Machine-learning estimates for possibly hypothetical materials (not calculations).

Calculations on glassy Fe₀.₄₃Co₀.₂₆Si₀.₁₅P₀.₁₆ with ML-r²SCAN (remark: a learned potential made the glass) yield a mass per unit volume of 7.05 g cm⁻³.

With ML-r2SCAN+rVV10, we obtain for amorphous La51Mo39Si10 oxide (remark: a learned potential made the glass) a mass per unit volume of 5.66 g cm⁻³.

Calculations on amorphous Nb92Si8 with ML-r²SCAN (remark: a learned potential made the glass) yield a mass per unit volume of 8.00 g cm⁻³.

With ML-r2SCAN+rVV10, we obtain for amorphous As30Ge36Ba34 (remark: a learned potential made the glass) a mass per unit volume of 5.10 g cm⁻³.

Calculations on glassy Mo₀.₇₄Ca₀.₀₈B₀.₁₈ with ML-r²SCAN (remark: a learned potential made the glass) yield a mass per unit volume of 8.24 g cm⁻³.

With ML-r2SCAN+rVV10, we obtain for Te₀.₅₄Ge₀.₂₂Zr₀.₁₅W₀.₀₉O₂.₀₉ glass (remark: a learned potential made the glass) a mass per unit volume of 5.29 g cm⁻³.

Calculations on Hf₀.₃₇As₀.₂₄Se₀.₃₉ glass with ML-r2SCAN+rVV10 (remark: a learned potential made the glass) yield a mass per unit volume of 8.58 g cm⁻³.

With ML-r²SCAN, we obtain for glassy Co₀.₇₄Ba₀.₁₃Zr₀.₁₃ (remark: a learned potential made the glass) a mass per unit volume of 7.10 g cm⁻³.